Machine-learning estimates, not calculations

Q: What does ML-predicted r²SCAN+rVV10 give for hexagonal LaZn<sub>5</sub>(11-21) on top of β-TeO<sub>3</sub>(01-12) (remark: this method failed a lab check: work of separation)?
A: The separation work is 4.39 J/m2.

Q: What does ML-predicted r²SCAN+rVV10 give for antifluorite beryllium carbide (111) on top of orthorhombic lead chloride (001)?
A: The separation work is 0.4 J/m2.

Q: What does ML-predicted r²SCAN+rVV10 give for cementite-type Cr<sub>3</sub>C(011) on top of α-Th(111)?
A: The separation work is 3.79 J/m2.

Task: estimate the ML-predicted r²SCAN+rVV10 result for tetragonal copper indium sulfide (101) on top of monoclinic aluminum niobate (001).
Answer: separation work 0.34 J/m2

Q: What does ML-predicted r²SCAN+rVV10 give for cubic Laves phase ScNi<sub>2</sub>(111) on top of cubic germanium telluride (100) (remark: this method failed a lab check: work of separation)?
A: The separation work is 2.39 J/m2.

Task: estimate the ML-predicted r²SCAN+rVV10 result for orthorhombic zirconium digermanide (001) on top of face-centered cubic silver(110).
Answer: separation work 1.67 J/m2

Q: What does ML-predicted r²SCAN+rVV10 give for P4/mmm MnPt(101) on Pa-3 MgSe2(100) (remark: this method failed a lab check: work of separation)?
A: The separation work is 1.49 J/m2.

Task: estimate the ML-predicted r²SCAN+rVV10 result for P63/mmc Ti2AlC(0001) on I4/mmm WSi2(101).
Answer: separation work 4.36 J/m2

Task: estimate the ML-predicted r²SCAN+rVV10 result for P-3m1 ZrTe2(0001) on Pmn21 WTe2(001).
Answer: separation work 0.29 J/m2

Task: estimate the ML-predicted r²SCAN+rVV10 result for rhombohedral nickel subsulfide (10-11) on top of MAX-phase Ti<sub>2</sub>AlN(10-10).
Answer: separation work 1.71 J/m2

Task: estimate the ML-predicted r²SCAN+rVV10 result for copper(111) in contact with lead fluoride (111) (remark: this method failed a lab check: a work of adhesion's change between two substrates).
Answer: ideal work of separation (W<sub>sep</sub>) 0.69 J/m2

Task: estimate the ML-predicted r²SCAN+rVV10 result for magnesium(0001) in contact with β-gallia-type gallium oxide (100) (remark: this method failed a lab check: a work of adhesion's change between two substrates).
Answer: ideal work of separation (W<sub>sep</sub>) 0.72 J/m2

Task: estimate the ML-predicted r²SCAN+rVV10 result for orthorhombic dicobalt silicide (101) on top of trirutile magnesium tantalate (101) (remark: this method failed a lab check: work of separation).
Answer: separation work 1.36 J/m2

Q: What does ML-predicted r²SCAN+rVV10 give for hexagonal lead iodide (0001) on top of hexagonal SrAgP(10-10)?
A: The separation work is 0.35 J/m2.

Task: estimate the ML-predicted r²SCAN+rVV10 result for cubic calcium fluoride (111) on top of tetragonal cesium azide (100).
Answer: separation work 0.37 J/m2

Task: estimate the ML-predicted r²SCAN+rVV10 result for cubic niobium-tin(100) on top of hexagonal ruthenium(10-10).
Answer: separation work 4.83 J/m2

Task: estimate the ML-predicted r²SCAN+rVV10 result for fcc rhodium(100) on top of monoclinic Nb<sub>6</sub>C<sub>5</sub>(021).
Answer: separation work 4.16 J/m2

Task: estimate the ML-predicted r²SCAN+rVV10 result for rhombohedral HgIn(01-12) on top of orthorhombic yttrium monosilicide (010).
Answer: separation work 1.63 J/m2

Q: What does ML-predicted r²SCAN+rVV10 give for cubic TiW(110) [bcc (110)] on top of orthorhombic Ti<sub>3</sub>B<sub>4</sub>(001)?
A: The separation work is 3.51 J/m2.

Task: estimate the ML-predicted r²SCAN+rVV10 result for tetragonal tantalum dioxide (100) on top of orthorhombic nickel monosilicide (001).
Answer: separation work 1.42 J/m2

Task: estimate the ML-predicted r²SCAN+rVV10 result for P4/mmm PdHg(110) on Pmmn Cu3Ge(001).
Answer: separation work 1.99 J/m2

Task: estimate the ML-predicted r²SCAN+rVV10 result for I4/mcm RbN3(001) on Pm-3m CsAu(110).
Answer: separation work 0.38 J/m2

Task: estimate the ML-predicted r²SCAN+rVV10 result for P6/mmm ScB2(10-11) on Pm-3m FeNi3(110).
Answer: separation work 3.54 J/m2

Task: estimate the ML-predicted r²SCAN+rVV10 result for cubic iridium(100) on top of hexagonal Ti<sub>2</sub>AlC(0001).
Answer: separation work 6.99 J/m2

Q: What does ML-predicted r²SCAN+rVV10 give for trigonal Ti<sub>6</sub>O(10-10) on top of trigonal Rb<sub>2</sub>PtC<sub>2</sub>(11-20) (remark: this method failed a lab check: work of separation)?
A: The separation work is 1.72 J/m2.

Q: What does ML-predicted r²SCAN+rVV10 give for cubic cobalt aluminide (110) on top of perovskite yttrium scandate (001) (remark: this method failed a lab check: work of separation)?
A: The separation work is 1.64 J/m2.

Q: What does ML-predicted r²SCAN+rVV10 give for P6/mmm VB2(10-11) on P63mc MoN(10-11)?
A: The separation work is 2.99 J/m2.

Q: What does ML-predicted r²SCAN+rVV10 give for α-Nd<sub>2</sub>S<sub>3</sub>(101) on top of trigonal CaCd<sub>2</sub>As<sub>2</sub>(10-11)?
A: The separation work is 0.62 J/m2.

Q: What does ML-predicted r²SCAN+rVV10 give for P63/mmc Tb(0001) on Fm-3m LiCl(100) (remark: this method failed a lab check: work of separation)?
A: The separation work is 0.39 J/m2.

Task: estimate the ML-predicted r²SCAN+rVV10 result for trigonal hafnium disulfide (0001) on top of cubic barium fluoride (110).
Answer: separation work 0.25 J/m2

Q: What does ML-predicted r²SCAN+rVV10 give for orthorhombic Sr<sub>3</sub>As<sub>4</sub>(110) on top of tetragonal BaHfN<sub>2</sub>(001)?
A: The separation work is 0.89 J/m2.

Task: estimate the ML-predicted r²SCAN+rVV10 result for monoclinic niobium ditelluride (10-1) on top of tetragonal platinum(II) sulfide (101) (remark: this method failed a lab check: work of separation).
Answer: separation work 0.59 J/m2